Within ML-r²SCAN, LuZn12Re13C3 [R-3m] is found to have an ε″(633 nm) of 28.6.
Within ML-r²SCAN, MoVAl4 [F-43m] is found to have an ε″(633 nm) of 24.8.
LaPdMn [P63mc] was studied in ML-r2SCAN+rVV10, where its ε″(633 nm) equals 17.0.
Mg4Cr3C [P4/mmm] was studied in ML-r²SCAN, where its ε″(633 nm) equals 20.3.
Within ML-r²SCAN, Ba2AsGe3 [Cm] is found to have an ε″(633 nm) of 11.8.
Within ML-r²SCAN, SrGaSiRh9 [P4/mmm] is found to have an ε″(633 nm) of 26.0.
Within ML-r²SCAN, W3ZnO [I4/mcm] is found to have an ε″(633 nm) of 24.0.
Pd8BiSe2 [P-1] was studied in ML-r²SCAN, where its ε″(633 nm) equals 19.6.
Within ML-r²SCAN, ScPd3 [Pm-3m] is found to have an ε″(633 nm) of 23.9.
Y3ThGe2Sb6 [Cmcm] was studied in ML-r²SCAN, where its ε″(633 nm) equals 19.7.
MoCrRh6 [P-6m2] was studied in ML-r²SCAN, where its ε″(633 nm) equals 46.5.
Within ML-r²SCAN, Zn8Fe4Ru15 [P-1] is found to have an ε″(633 nm) of 38.6.
RuGe2 [C2/m] was studied in ML-r²SCAN, where its ε″(633 nm) equals 15.6.
UNi4P2 [P21/m] was studied in ML-r²SCAN, where its ε″(633 nm) equals 19.2.
Cr4N5 [I4/m] was studied in ML-r²SCAN, where its ε″(633 nm) equals 14.5.
SrZr4Au5 [P4/mmm] was studied in ML-r²SCAN, where its ε″(633 nm) equals 11.1.
Within ML-r²SCAN, EuPtGa2 [P4/mmm] is found to have an ε″(633 nm) of 15.5.
Within ML-r²SCAN, Ca4AgAuN2 [Amm2] is found to have an ε″(633 nm) of 14.1.
Ca3Eu [Pm-3m] was studied in ML-r²SCAN, where its ε″(633 nm) equals 7.0.
Within ML-r²SCAN, BaIrGe2Ga4 [R-3m] is found to have an ε″(633 nm) of 18.8.
Within ML-r²SCAN, Ca3Cu7Ag2 [R-3m] is found to have an ε″(633 nm) of 7.3.
Within ML-r²SCAN, NiCuBe6 [Fm-3m] is found to have an ε″(633 nm) of 12.4.
Sc3Si2Sn2Pt2 [P31m] was studied in ML-r²SCAN, where its ε″(633 nm) equals 21.2.
MgZn2Cu2 [I4/mmm] was studied in ML-r²SCAN, where its ε″(633 nm) equals 15.0.